Estimates, from a fitted model

Columns: ML-estimated thermal conductivity [W/(m K)]; ML-estimated bulk modulus K [gigapascals]; ML-estimated formation enthalpy [eV atom⁻¹]
GaP0.8Sb0.2 = 15.3 80 -0.43
CeNi4Sb12 = 7.2 87 -0.32
CoSmSeO = 2.62 79 -2.0
Pb0.75Ge0.25S (No. 62) = 0.66 35.3 -0.47
RbPdBi = 7.8 28.2 -0.39
Hf3Al0.2Si1.8 = 15.1 144 -0.79
Ge0.25Pt0.75O2 = 26.3 258 -0.9
Ba3Sm2Sn2S9 = 0.86 52 -1.8
TaHO2 (No. 19) = 11.7 130 -2.0
YAgS2 (No. 113) = 1.22 63 -1.5
RbSrF3 (rubidium strontium fluoride) = 2.37 42.7 -3.7
Ga0.958Al0.002In0.0374Se1.0026 = 9.5 33.2 -0.8
Fe4Te3O = 2.54 36.9 -0.38
SrFeCuO4 = 3.90 120 -1.9
Nb3P2 = 14.0 206 -0.9
Y3AlO6 = 4.77 157 -3.8
Ca0.5Sr0.5F2 = 4.36 73 -4.2
Ca2HoSO6 = 1.90 98 -3.0
ZnDy2O4 = 4.55 136 -3.3
Rb0.95Cs0.05LaS2 = 2.00 39.3 -2.1
K6BeNb2CdTe10 = 0.59 16.4 -0.8
LaMnCl2.1O0.9 = 1.39 49.2 -2.5
Si3Ru = 13.6 166 -0.28
TlCl3 (thallium(III) chloride) (No. 12) = 0.76 13.1 -0.8
Ni0.05Co0.95B = 9.6 287 -0.32
Mn3Dy2Te6 = 1.11 39.5 -1.0
Sc2NiO4 = 6.5 179 -3.1
CaMgGeO4 (No. 62) = 3.78 99 -2.8
Ho2.38Mg0.62Te4 = 1.08 45.1 -1.5
KYMo2O8 (No. 15) = 3.07 72 -2.6
BaCr2S4 = 1.80 67 -1.4
Lu2Er2Al2C6O21 = 2.70 124 -2.6